Surrogate-model predictions

Within ML-DFT-HSE06, the Mn–Na complex (Mnᵢ–Naᵢ) in h-BN (P6₃/mmc) (remark: shallow levels aren't counted) is found to have a transition level above valence band (+1/0) of 4 eV.
The Sn–H complex (Sn_{C}–Hᵢ) in 4H-SiC (P6₃mc) was studied in ML-predicted DFT-HSE06 (remark: shallow levels aren't counted), where its transition level above valence band (+1/-1) equals 2.01 eV.
The Mo–Sn complex (MoAl–SnAl) in α-Al₂O₃ was studied in surrogate DFT-HSE06 (remark: shallow levels aren't counted), where its transition level above valence band (+4/+3) equals 1.04 eV.
The Li–Se complex (LiZn–SeS) in zinc-blende ZnS was studied in ML-predicted DFT-HSE06 (remark: shallow levels aren't counted), where its transition level above valence band (+1/0) equals 0.07 eV.
The Li–Si complex (LiZn–SiO) in ZnO was studied in surrogate DFT-HSE06 (remark: shallow levels aren't counted), where its transition level above valence band (+4/+3) equals 0.65 eV.
Within estimated DFT-HSE06, Y on Si's site next to a vacancy of O in Si2N2O (Cmc21) (remark: shallow levels aren't counted) is found to have a transition level above valence band (-1/-2) of 6.41 eV.
The Nb–Ni complex (Nb_{Hf}–Niᵢ) in monoclinic HfO₂ (P2₁/c) was studied in estimated DFT-HSE06 (remark: shallow levels aren't counted), where its transition level above valence band (0/-1) equals 4.45 eV.
The Fe–Cr complex (Fe_{Zr}–Crᵢ) in monoclinic ordered Hf₀.₅Zr₀.₅O₂ (Pc) (alloy with ordered site occupancy) was studied in ML-DFT-HSE06 (remark: shallow levels aren't counted), where its transition level above valence band (0/-1) equals 3.35 eV.
As on Ga's site next to F on As's site in zinc-blende GaAs (F-43m) was studied in estimated DFT-HSE06 (remark: shallow levels aren't counted), where its transition level above valence band (+2/0) equals 0.54 eV.
Within estimated DFT-HSE06, the Y–Fe complex (Y_{Mo}–Feᵢ) in 2H-MoS₂ (P6₃/mmc) (remark: shallow levels aren't counted) is found to have a transition level above valence band (0/-1) of 0.95 eV.
The Cu–Zr complex (CuTi–ZrTi) in anatase (TiO₂) was studied in estimated DFT-HSE06 (remark: shallow levels aren't counted), where its transition level above valence band (+1/0) equals 0.68 eV.
Within ML-estimated DFT-HSE06, the Cd–Zn complex (CdGa–ZnGa) in monoclinic Ga₂O₃ (remark: shallow levels aren't counted) is found to have a transition level above valence band (+1/0) of 0.65 eV.
Within surrogate DFT-HSE06, C on N's site next to interstitial Be in β-Si3N4 (P63/m) (remark: shallow levels aren't counted) is found to have a transition level above valence band (+1/-1) of 4.4 eV.
Within surrogate DFT-HSE06, the K–Li complex (Kᵢ–Liᵢ) in quartz (SiO₂) (P3₂21) (remark: shallow levels aren't counted) is found to have a transition level above valence band (+2/0) of 5.03 eV.
Within ML-estimated DFT-HSE06, Al on Ge's site next to Cl on O's site in alpha-quartz GeO2 (P3121) (remark: shallow levels aren't counted) is found to have a transition level above valence band (+2/+1) of 0.09 eV.
Within estimated DFT-HSE06, the Ca–W complex (CaGa–WGa) in GaN (remark: shallow levels aren't counted) is found to have a transition level above valence band (+2/+1) of 1.71 eV.
Within ML-estimated DFT-HSE06, Hf on C's site next to a vacancy of C in C (Fd-3m) (remark: shallow levels aren't counted) is found to have a transition level above valence band (-1/-2) of 3.3 eV.
Within ML-predicted DFT-HSE06, F on O's site next to interstitial C in monoclinic ZrO2 (P21/c) (remark: shallow levels aren't counted) is found to have a transition level above valence band (+2/+1) of 2.85 eV.
Y on Hf's site next to a vacancy of O in HfSiO4 (I41/amd) was studied in ML-DFT-HSE06 (remark: shallow levels aren't counted), where its transition level above valence band (-1/-3) equals 6.72 eV.
Within surrogate DFT-HSE06, the Be–N complex (Beᵢ–Nᵢ) in AlN (remark: shallow levels aren't counted) is found to have a transition level above valence band (+3/+2) of 0.18 eV.
The Cl–Ge complex (ClAs–GeAl) in AlAs was studied in ML-DFT-HSE06 (remark: shallow levels aren't counted), where its transition level above valence band (+3/+2) equals 0.5 eV.
The F–Sr complex (FO–SrSn) in tetragonal rutile SnO₂ was studied in surrogate DFT-HSE06 (remark: shallow levels aren't counted), where its transition level above valence band (0/-1) equals 0.93 eV.
The Pt–Sn complex (PtGe–SnGe) in Ge was studied in estimated DFT-HSE06 (remark: shallow levels aren't counted), where its transition level above valence band (0/-1) equals 0.51 eV.
Within ML-estimated DFT-HSE06, the Fe–Li complex (Feᵢ–Liᵢ) in monoclinic InGaZnO₄ (P2/m) (alloy with ordered site occupancy) (remark: shallow levels aren't counted) is found to have a transition level above valence band (+4/+3) of 0.36 eV.